# Values estimated by a neural network for real and hypothetical materials

At the ML-r2SCAN+rVV10 with HSE06 band edges level, substitutional chlorine on the selenium site in Cu$_2$BaGeSe$_4$ [P3$_1$21] (in the growth that favours it most) (remark: further charges may be stable) shows a formation energy with Fermi level in mid gap of 1.31 eV.

According to an ML model of the study of a defect (r2SCAN, against HSE06's band edges), interstitial N in Y2Si2O7 [C2/m] (remark: further charges may be stable) has a defect's formation energy in mid-gap, under the growth that favours it of 5.06 eV.

At the ML-r2SCAN with HSE06 band edges level, a gallium-on-aluminum antisite defect in Al$_7$Ga$_5$O$_{16}$ [P6$_3$/mmc] (in the growth that favours it most) (remark: further charges may be stable) shows a formation energy with Fermi level in mid gap of 0.27 eV.

At the ML-r2SCAN+rVV10 with HSE06 band edges level, substitutional strontium on the rubidium site in Rb$_3$Sb [P6$_3$/mmc] (in the growth that favours it most) (remark: further charges may be stable) shows a formation energy with Fermi level in mid gap of -0.11 eV.

According to ML-r2SCAN+rVV10 with HSE06 band edges, substitutional fluorine on the tellurium site in Ga$_2$Te$_5$ [Cmc2$_1$] (in the growth that favours it most) (remark: further charges may be stable) has a formation energy with Fermi level in mid gap of 1.19 eV.

At the ML-r2SCAN with HSE06 band edges level, substitutional oxygen on the selenium site in WSnCu$_6$Se$_8$ [F$\bar{4}$3m] (in the growth that favours it most) (remark: further charges may be stable) shows a formation energy with Fermi level in mid gap of 0.88 eV.

According to ML-r2SCAN with HSE06 band edges, substitutional terbium on the calcium site in HfCa$_6$O$_8$ [Fm$\bar{3}$m] (in the growth that favours it most) (remark: further charges may be stable) has a formation energy with Fermi level in mid gap of -1.34 eV.

At the ML-r2SCAN with HSE06 band edges level, substitutional chlorine on the oxygen site in post-titanite CaGe$_2$O$_5$ (in the growth that favours it most) (remark: further charges may be stable) shows a formation energy with Fermi level in mid gap of 1.78 eV.

At the ML model of the study of a defect (r2SCAN, against HSE06's band edges) level, P on O's site in SrGa2O4 [P21/c] (remark: further charges may be stable) shows a defect's formation energy in mid-gap, under the growth that favours it of 2.40 eV.

According to an ML model of the study of a defect (r2SCAN, against HSE06's band edges), carbon at an interstitial site in TiZn$_2$O$_4$ [C2/m] (remark: further charges may be stable) has a defect's formation energy in mid-gap, under the growth that favours it of 1.44 eV.

At the ML-r2SCAN+rVV10 with HSE06 band edges level, a vacant cadmium site in HgCd$_2$Se$_2$Te [Cmc2$_1$] (in the growth that favours it most) (remark: further charges may be stable) shows a formation energy with Fermi level in mid gap of 1.41 eV.

According to an ML model of the study of a defect (r2SCAN, against HSE06's band edges), a vacant oxygen site in C$_{11}$H$_{10}$N$_2$O$_2$ [P2$_1$] (remark: further charges may be stable) has a defect's formation energy in mid-gap, under the growth that favours it of 0.75 eV.

According to ML-r2SCAN with HSE06 band edges, F on S's site in Ag2AuIrS4 [Pbam] (in the growth that favours it most) (remark: further charges may be stable) has a formation energy with Fermi level in mid gap of 1.42 eV.

At the ML model of the study of a defect (r2SCAN, against HSE06's band edges) level, cerium at an interstitial site in Zn$_2$P$_2$S$_7$ [C2] (remark: further charges may be stable) shows a defect's formation energy in mid-gap, under the growth that favours it of 3.27 eV.

At the ML-r2SCAN with HSE06 band edges level, a vacant barium site in Ba$_2$MgB$_2$O$_6$ [R$\bar{3}$m] (in the growth that favours it most) (remark: further charges may be stable) shows a formation energy with Fermi level in mid gap of -0.89 eV.

According to an ML model of the study of a defect (r2SCAN, against HSE06's band edges), fluorine at an interstitial site in antifluorite Mg$_2$C (remark: further charges may be stable) has a defect's formation energy in mid-gap, under the growth that favours it of 2.72 eV.